Estimates, from a fitted model

# ML-estimated band gap [eV]; ML-estimated formation energy [eV/atom]; ML-estimated volume per atom [Å³ per atom]; ML-estimated bulk modulus K [GPa]
MnC₂(ON)₂, 4.59, -0.76, 13.0, 47.5
BaDyAgO₃, 3.28, -2.65, 17.5, 93
Rb₃InS₃, 3.16, -1.28, 33, 20.4
Hg₀.₉₅Ni₀.₀₅F₂, 4.11, -1.62, 14.2, 90
LiNbAg₂S₄, 2.41, -0.76, 25, 19.0
In0.96Fe0.04GaZn2O5, 3.12, -1.97, 11.8, 168
Zn₄P₆N₁₂O, 4.46, -0.73, 11.3, 163
Ta₂CoC₂S₂O₇, 2.66, -1.77, 16.4, 49.8
Cu₅Pr₈Mg₄O₂₁, 1.79, -2.82, 12.1, 133
Rb₀.₉₅K₀.₀₅Cd₄P₃, 1.08, -0.30, 25, 40.2
Y₃O₄Cl, 5.81, -3.76, 16.3, 105
Cu₃(SI)₂, 1.54, -0.25, 23, 35.4
SrDyO3, 4.54, -3.35, 15.2, 116
Si₀.₆₁Ge₀.₃₉, 1.02, -0.05, 21, 89
Cd₄GeS₆Co₀.₀₀₄₅Mn₀.₀₀₀₅, 2.50, -0.68, 23, 45.6
NaY2CuS4 (Cmcm), 2.18, -1.86, 21, 62